Surrogate-model predictions

Compound, Space group, Case, Theory, Remark, Result
ZrO2, P42/nmc, "diffusing Co interstitials carrying total charge +2, tetragonal", ML-estimated r2SCAN, -, activation energy for migration 2.37 eV
hexagonal La2O3, P-3m1, Se on O's site next to Y on La's site, ML-estimated HSE06, shallow levels aren't counted, position of the +2/0 level above the VBM 1.75 eV
β-Ga2O3, -, extra H atom between lattice sites immediately neighbouring Ti on the Ga sublattice, ML-estimated HSE06, -, binding energy for E_F pinned at mid-gap -0.39 eV
monoclinic HfO2, P21/c, complex of Ta substituting for Hf and W substituting for Hf, ML-HSE06, shallow levels aren't counted, -1/-2 level relative to the VBM 5.34 eV